None of the values below was calculated or measured; each is a machine-learned estimate of what the named method would yield. Some random noise has been added.

What does ML-predicted DFT (r2SCAN) give for the best-site segregation energy (interface minus semiconductor interior) of an extra Ag atom between lattice sites located at the Si (110)/GdSi (FeB type) boundary (remark: an idealized interface)? -3.12 eV.
We report the ML-predicted DFT (r2SCAN) bulk-to-interface segregation energy for the Ge_Si substitutional defect at the boundary between Si (100) and a film of Ir (remark: an idealized interface) as 0.2 eV.
For interstitial W at an interface site in the VH2/Si (100) stack (remark: an idealized interface), ML-predicted DFT (r2SCAN) gives the segregation energy (final minus initial energy as the dopant leaves the semiconductor interior for the best interface site) as -2.9 eV.
ML-predicted DFT (r2SCAN) predicts the interface segregation energy (lowest-energy interface site minus semiconductor bulk site) for an extra Zn atom between lattice sites at the interface between Lu (hcp) and Si (110) (remark: an idealized interface) to be -2.63 eV.
As for an extra Mn atom between lattice sites at the interface between LaB6 (relaxed from COD 2104747) and Si (111) (remark: an idealized interface), the dopant segregation energy (best interface site relative to the semiconductor interior, negative if the interface is preferred) with ML-predicted DFT (r2SCAN) comes out at -1.6 eV.
According to ML-predicted DFT (r2SCAN), the segregation energy (final minus initial energy as the dopant leaves the semiconductor interior for the best interface site) for an interface between FeCo2Si and Si (110) containing Ni at an interstitial site (remark: an idealized interface) equals -2.3 eV.
If you need the segregation energy (minimum dopant energy over interface sites minus its energy within the semiconductor) for Ni2Si (Co2Si type) on Ge (100) with one Se atom in place of a host Ge atom at the interface (remark: an idealized interface), ML-predicted DFT (r2SCAN) gives -2.2 eV.
Our ML-predicted DFT (r2SCAN) estimate of the interfacial segregation energy (energy at the preferred interface site, taking the semiconductor interior as zero) for a single Ni interstitial at the SiGe (100) face beneath a layer of Y3Si5 (AlB2 type with ordered vacancies) (remark: an idealized interface) is about -0.8 eV.
With exchange and correlation described by ML-predicted DFT (r2SCAN), the dopant segregation energy (positive if the dopant prefers the semiconductor interior to every interface site) for PtSn4 (relaxed from COD 1522862) on SiGe (110) with the P-on-Si substitution at the interface (remark: an idealized interface) is -0.9 eV.
The ML-predicted DFT (r2SCAN) prediction for the bulk-to-interface segregation energy of Mg2La on Si (111) with Sb on the Si sublattice at the interface (remark: an idealized interface) is about -1.6 eV.
For the interface segregation energy of an interstitial F atom sitting between the Os film and the Ge (110) surface (remark: an idealized interface), ML-predicted DFT (r2SCAN) yields -0.95 eV.
